Neural-network predictions for materials that may not exist (not simulated directly)

amorphous iron-cobalt-tantalum (57 at.% Fe, 22 at.% Co and 21 at.% Ta) was studied in ML-DFT (r2SCAN) (remark: a learned potential made the glass; the modulus is about 15% above a fully relaxed glass's), where its Young's modulus (Y) equals 159 GPa.

Mn2InSb3Se8 (R-3m) was studied in ML-DFT (r2SCAN), where its shear modulus G equals 18.1 GPa.

Ge2VF8 (P-1) was studied in ML-r2SCAN+U+rVV10, where its shear modulus G equals 12.3 GPa.

Within ML-r2SCAN+rVV10, Zr2P2IrPdI12F12 (P2_1) (remark: without LO-TO splitting) is found to have a top zone-centre optical mode of 837 cm-1.

Li4BiFeTe2O12 (P1) was studied in ML-hybrid DFT (HSE06), where its estimated bandgap equals 2.08 eV.

Within ML-HSE06 with spin–orbit coupling, the In0.375Al0.375Ga0.25As/GaAsP (P content 12.5%) heterojunction (substrate: GaP(001)) (remark: this method failed a lab check) is found to have a valence band offset (In0.375Al0.375Ga0.25As relative to GaAs0.875P0.125) of 0.01 eV.

Within ML-DFT (r2SCAN), a crystalline TaZrN2 electrode on HfO2 (remark: a learned potential made the glass) is found to have a W_sep (unrelaxed) of 1.23 J/m^2.

non-crystalline Al-Ca-Si-Hf-O (cation ratio Al:Ca:Si:Hf = 41:34:18:7) was studied in ML-r2SCAN with HSE06's shift (remark: a learned potential made the glass; this method failed a lab check), where its estimated Tauc gap equals 5.95 eV.

Within ML-r2SCAN+rVV10, La3Co5Si5Ni (Immm) is found to have a bulk modulus B0 of 111 GPa.

Ba on Ho's site in Ba2HoRuO6 (Fm-3m) was studied in ML-hybrid DFT (HSE06) (remark: further charges may be stable; 4f levels left out), where its (1+/0) donor level above the valence band equals 0.29 eV.

Within ML-hybrid DFT (HSE06), a (10-1)-oriented Ca2ScTaO6 surface (P2_1/c) (from the bulk band edges) is found to have an ionization energy of 7.37 eV.

CaPd2Cu (P63/mmc) was studied in ML-r2SCAN, quasi-harmonic to first order, where its mean linear thermal expansion coefficient at 300 K from r2SCAN equals 15.1 ppm/K.